# Neural-network predictions for known or invented materials (not simulated directly)

| Crystal | Symmetry | Case | Functional | Remark | Result |
|---|---|---|---|---|---|
| Ag1 Ca2 Sb1 | P2_1/m, monoclinic | - | ML-r²SCAN | - | electron band mass 0.32 m0 |
| Ge1 P2 Se6 | R3, rhombohedral | - | ML-HSE06, on the structure from r2SCANh | - | ε_∞ (HSE06) 8.7 |
| YSn4In4 | P63/mmc | (0001) surface | ML-r²SCAN | - | surface energy per unit area 0.38 J/m² |
| LaPdSi | Pnma | - | ML-r²SCAN | - | shear modulus of elasticity 35.4 GPa |
| Au1 Co1 Mn4 | P4_2/mmc, tetragonal | - | ML-r²SCAN | - | predicted band gap E_g 0.00 eV |
| Al1 Ba4 O8 V1 | Pc, monoclinic | - | ML-HSE | - | high-frequency dielectric constant ε_∞ 3.39 |
| LaSb gate on a-Al2O3 | - | - | ML-r²SCAN | a learned potential made the glass; this method failed a lab check | eWF 3.38 eV |
| Ag1 Al1 S2(011) surface | Pna2_1, orthorhombic | - | ML-r²SCAN | - | surface energy per unit area 0.51 J/m² |